Provenance: each value below was estimated by a machine-learned model emulating the named method, and none was calculated or measured. Some random noise has been added.

The surrogate r²SCAN+rVV10 number for the work of adhesion (energy per area to part the interface into relaxed surfaces, leaving the impurity where the energy is lower) of Pt(111) on Ti-terminated Ti2AlC(0001) with 3/4 ML of S trapped beneath the film (remark: this method has passed no lab check, and failed one on pairs that react) is about 1.3 J/m2.
What does surrogate r²SCAN+rVV10 give for the work of separation of a film of Ir(001) on ZnO(10-10) with O at an areal density of 6.0 nm^-2 at the interface (remark: this method failed a lab check: a work of adhesion's change between two substrates)? about 1.1 J/m2.
Modelling the Ce(111)/ZrC(001) boundary decorated with B at an areal density of 2.7 nm^-2 (remark: this method has passed no lab check, and failed one on pairs that react) with surrogate r²SCAN+rVV10, one finds that the relaxed adhesion energy (work per area to split the interface, minimized over which surface keeps the impurity) is 2.7 J/m2.
Property: relaxed interfacial work of separation; system: the Sb(0001)/B-terminated ScB2(11-21) boundary decorated with H impurities at 2.9e14 cm⁻² (remark: not checked against measurements); surrogate DFT-r2SCAN value: 1.0 J/m2.
Property: relaxed interfacial work of separation; system: Cr(110)/rutile-structured GeO2(110) with O at 8.4 atoms per nm² between film and substrate (remark: not checked against measurements); surrogate DFT-r2SCAN value: about 0.71 J/m2.
System: an overlayer of Al(001) on Mg-terminated KMgF3(001) with P at 12.7 atoms per nm² at the buried interface (remark: not checked against measurements); functional: surrogate DFT-r2SCAN; work of separation: about 0.3 J/m2.
Within surrogate r²SCAN+rVV10, the relaxed work of adhesion for an overlayer of Fe(110) on HfC(001) with Cl impurities at 2.7e14 cm⁻² at the buried interface (remark: this method has passed no lab check, and failed one on pairs that react) comes to about 1.9 J/m2.
In the case of Au(001) bonded to WB(112) with N at 5.2 atoms per nm² in between (remark: this method has passed no lab check, and failed one on pairs that react), the relaxed work of separation (cost per unit area of detaching the film, with the impurity on the more favourable face) from surrogate r²SCAN+rVV10 is 1.5 J/m2.
Turning to Ti-terminated TiB2(0001) coated with La(111), with H impurities at 1.1e15 cm⁻² at the boundary (remark: this method has passed no lab check, and failed one on pairs that react), the surrogate r²SCAN+rVV10 work of adhesion (energy per area to part the interface into relaxed surfaces, leaving the impurity where the energy is lower) amounts to about 1.8 J/m2.
Modelling In(101)/NaF(001) with S at 1/2 monolayer coverage between film and substrate (remark: this method failed a lab check: a work of adhesion's change between two substrates) with surrogate r²SCAN+rVV10, one finds that the work of separation after relaxation is 0.3 J/m2.
Here the impurity-modified work of separation for Au(111) on Pt-terminated PtCoO2(0001) with N at 0.57 monolayer coverage between them (remark: this method has passed no lab check, and failed one on pairs that react) is given by surrogate r²SCAN+rVV10 as 0.49 J/m2.
In the case of Na(110) on baddeleyite-structured ZrO2(111) with Mg at a dose of 1.4e15 cm^-2 where the two meet (remark: this method failed a lab check: a work of adhesion's change between two substrates), the work of separation from surrogate r²SCAN+rVV10 is about 0.7 J/m2.
Surrogate r²SCAN+rVV10 puts the separation energy per unit area (after relaxation, impurity kept on the side that minimizes the energy) for an overlayer of Pt(111) on AlF3(01-12) with Mg at an areal density of 11.1 nm^-2 at the buried interface (remark: this method failed a lab check: a work of adhesion's change between two substrates) at 1.1 J/m2.
When the Sb(0001)/MoO2(010) interface with O impurities at 8.4e14 cm⁻² (remark: this method has passed no lab check, and failed one on pairs that react) is treated with surrogate r²SCAN+rVV10, the interfacial work of separation is 0.8 J/m2.
Within the surrogate r²SCAN+rVV10 approximation, the relaxed work of adhesion for the Bi(0001)/PtSi(111) boundary decorated with a sheet density of 9.8e14 Al atoms per cm² (remark: this method has passed no lab check, and failed one on pairs that react) takes the value 1.2 J/m2.
In surrogate DFT-r2SCAN, the impurity-modified work of separation associated with a layer of In(101) on a substrate of Sr-terminated SrVO3(001) with 9.6e14 atoms/cm² of N sandwiched between them (remark: not checked against measurements) is 0.0 J/m2.
